Values estimated by a neural network for possibly hypothetical materials

Ga2AsSb(001) with a TaS2 overlayer by ML-DFT-r2SCAN -> energy per unit interface area 0.24 J/m^2
AlGaN2(0001) with an Ag3In overlayer by ML-DFT-r2SCAN -> energy per unit interface area 1.30 J/m^2
c-BN(001) with a TaIr3 overlayer by ML-DFT-r2SCAN -> energy per unit interface area 4.55 J/m^2
GaAs(110) with an YIr overlayer by ML-DFT-r2SCAN -> energy per unit interface area -0.21 J/m^2
Si(110) with an AuCu3 overlayer, with Ge segregated at the interface by ML-DFT-r2SCAN -> energy per unit interface area 0.78 J/m^2
GaAs(001) with a V3Ge overlayer by ML-DFT-r2SCAN -> energy per unit interface area 0.87 J/m^2
Zr2Ag on Ge(110) by ML-DFT-r2SCAN -> energy per unit interface area -1.17 J/m^2
GaSb(110) with a ZrAs overlayer by ML-DFT-r2SCAN -> energy per unit interface area 0.85 J/m^2
InGaP2(001) with a V3Si overlayer by ML-DFT-r2SCAN -> energy per unit interface area 0.23 J/m^2
ZnO(0001) with a FeGe overlayer by ML-DFT-r2SCAN -> energy per unit interface area 1.58 J/m^2
Cd2SeTe(110) with a TiPdGe overlayer by ML-DFT-r2SCAN -> energy per unit interface area 0.69 J/m^2
c-BN(001) with a RhSi overlayer by ML-DFT-r2SCAN -> energy per unit interface area 4.24 J/m^2
Ta2Ni on ZnTe(001) by ML-DFT-r2SCAN -> energy per unit interface area 1.08 J/m^2
ZrC on AlSb(001) by ML-DFT-r2SCAN -> energy per unit interface area 0.87 J/m^2
H-terminated diamond(110) with a MoRh3 overlayer by ML-DFT-r2SCAN -> energy per unit interface area 1.56 J/m^2
AlP(110) with a LaPt5 overlayer by ML-DFT-r2SCAN -> energy per unit interface area 0.41 J/m^2
PtSn on 3C-SiC(001) by ML-DFT-r2SCAN -> energy per unit interface area 1.16 J/m^2
Ge(001) with a TiN overlayer by ML-DFT-r2SCAN -> energy per unit interface area 1.89 J/m^2
GaN(10-10) with a Be5Au overlayer by ML-DFT-r2SCAN -> energy per unit interface area -0.12 J/m^2
LaZn5 on ZnTe(110) by ML-DFT-r2SCAN -> energy per unit interface area 0.22 J/m^2
InAs(001) with a TaNi2 overlayer by ML-DFT-r2SCAN -> energy per unit interface area 0.95 J/m^2
4H-SiC(0001) with a RhBi overlayer by ML-DFT-r2SCAN -> energy per unit interface area 0.87 J/m^2
Si(001) with a Nb2AlC overlayer by ML-DFT-r2SCAN -> energy per unit interface area 0.64 J/m^2
β-Ga2O3(-201) with a WGe2 overlayer by ML-DFT-r2SCAN -> energy per unit interface area 1.52 J/m^2
BeTe(110) with a Ti4P3 overlayer by ML-DFT-r2SCAN -> energy per unit interface area 1.03 J/m^2
AlGaN2(000-1) with an YRh overlayer by ML-DFT-r2SCAN -> energy per unit interface area 0.99 J/m^2
ZnSe(001) with a TaB overlayer by ML-DFT-r2SCAN -> energy per unit interface area 1.93 J/m^2
ZnO(0001) with a V3Pt overlayer by ML-DFT-r2SCAN -> energy per unit interface area -0.64 J/m^2
BP(001) with a CuS2 overlayer by ML-DFT-r2SCAN -> energy per unit interface area 0.31 J/m^2
CdTe(001) with a ZrGa2 overlayer by ML-DFT-r2SCAN -> energy per unit interface area 0.64 J/m^2
InAlAs2(001) with a ZrNi2Ga overlayer by ML-DFT-r2SCAN -> energy per unit interface area 0.30 J/m^2
InGaP2(001) with an AuCu overlayer by ML-DFT-r2SCAN -> energy per unit interface area 0.65 J/m^2